Estimates for ideal, clean interfaces

Calculations on a MgB₂(10-10)/Zr₂Se(010) junction with surrogate r2SCAN+rVV10 yield a work of separation of 4.5 J/m².
Calculations on Fm-3m Rb2O(111) on R-3m CsICl2(11-20) with surrogate r2SCAN+rVV10 yield a work of separation of 0.6 J/m².
Calculations on an YGa₂(10-11)/InS(010) junction with surrogate r2SCAN+rVV10 (remark: this method failed a lab check: work of separation) yield a work of separation of 1.58 J/m².
With surrogate r2SCAN+rVV10, we obtain for a RbTmO₂(10-14)/TiO₂(101) (I4₁/amd) junction a work of separation of 1.02 J/m².
With surrogate r2SCAN+rVV10, we obtain for an IrGe(001)/TlBr(110) junction (remark: this method failed a lab check: work of separation) a work of separation of 0.68 J/m².
With surrogate r2SCAN+rVV10, we obtain for a LuS(100)/Ta(100) junction a work of separation of 2.11 J/m².
Calculations on the SiC(11−20) (4H structure)–Nb(110) interface with surrogate r2SCAN+rVV10 (remark: this method failed its lab check) yield a work of separation of 4.05 J/m².
Calculations on the SrO(001) (rock salt type)–Cd(0001) interface with surrogate r2SCAN+rVV10 (remark: this method failed a lab check: a work of adhesion's change between two substrates) yield a work of separation of 0.72 J/m².
With surrogate r2SCAN+rVV10, we obtain for a SrCO₃(101)/Ge₂Sb₂Te₅(0001) junction a work of separation of 0.24 J/m².
Calculations on a Ti(0001)/SnO₂(100) junction with surrogate r2SCAN+rVV10 (remark: this method failed a lab check: work of separation) yield a work of separation of 5.81 J/m².
With surrogate r2SCAN+rVV10, we obtain for a Ra(110)/Ta₄AlC₃(0001) junction a work of separation of 1.53 J/m².
Calculations on a rhombohedral CuAlO₂(11-20)/GaF₃(10-14) junction with surrogate r2SCAN+rVV10 yield a work of separation of 1.35 J/m².
Calculations on a PtF₄(010)/GaS(0001) junction with surrogate r2SCAN+rVV10 yield a work of separation of 0.34 J/m².
With surrogate r2SCAN+rVV10, we obtain for a Ti₂AlN(0001)/CaO₂H₂(0001) junction (remark: this method failed a lab check: work of separation) a work of separation of 0.51 J/m².
Calculations on a BiOF(001)/YTaO₄(001) junction with surrogate r2SCAN+rVV10 yield a work of separation of 1.26 J/m².
With surrogate r2SCAN+rVV10, we obtain for a TiGa₃(001)/Ti₅Si₃(10-10) junction a work of separation of 3.61 J/m².
Calculations on a TiB₂(10-11)/K(110) junction with surrogate r2SCAN+rVV10 yield a work of separation of 1.07 J/m².
Calculations on a Na(110)/PaN(111) junction with surrogate r2SCAN+rVV10 yield a work of separation of 1.18 J/m².
Calculations on a Nb₂C(100)/MoGe₂(001) junction with surrogate r2SCAN+rVV10 yield a work of separation of 3.67 J/m².
Calculations on the CaF₂(110) (fluorite type)–Ba(110) interface with surrogate r2SCAN+rVV10 (remark: this method failed a lab check: a work of adhesion's change between two substrates) yield a work of separation of 0.44 J/m².
Calculations on a body-centered cubic W(111)/Na₂O(111) junction with surrogate r2SCAN+rVV10 (remark: this method failed a lab check: work of separation) yield a work of separation of 1.58 J/m².
Calculations on Fm-3m YH2(111) on P63/mmc AuSn(0001) with surrogate r2SCAN+rVV10 yield a work of separation of 1.96 J/m².
Calculations on Pnma Ni2Si(101) on Fm-3m PbSe(111) with surrogate r2SCAN+rVV10 (remark: this method failed a lab check: work of separation) yield a work of separation of 1.27 J/m².
Calculations on Fm-3m Co2MnSi(110) on P6/mmm YB2(10-11) with surrogate r2SCAN+rVV10 yield a work of separation of 2.88 J/m².
With surrogate r2SCAN+rVV10, we obtain for a MgCN₂(01-12)/ThSiO₄(110) junction a work of separation of 1.15 J/m².
Calculations on F-43m BN(110) on Fm-3m SnF3(110) with surrogate r2SCAN+rVV10 yield a work of separation of 1 J/m².
Calculations on an YZn(100)/Mo₂B(001) junction with surrogate r2SCAN+rVV10 yield a work of separation of 3.6 J/m².
Calculations on the C-terminated Ti₃AlC(111) (antiperovskite type)–Mg(0001) interface with surrogate r2SCAN+rVV10 (remark: this method has passed no lab check, and failed one on pairs that react) yield a work of separation of 2.53 J/m².
Calculations on the B-terminated AlB₂(0001) (aluminium diboride type)–Ta(110) interface with surrogate r2SCAN+rVV10 (remark: this method has passed no lab check, and failed one on pairs that react) yield a work of separation of 5.58 J/m².
Calculations on a CuAu₃(111)/V₃B₄(001) junction with surrogate r2SCAN+rVV10 yield a work of separation of 3.58 J/m².
Calculations on Immm CsS(011) on Pnnm FeAs2(001) with surrogate r2SCAN+rVV10 yield a work of separation of 0.78 J/m².
With surrogate r2SCAN+rVV10, we obtain for a Nb₅N₆(0001)/t-ZrO₂(100) junction (remark: this method failed a lab check: work of separation) a work of separation of 2.08 J/m².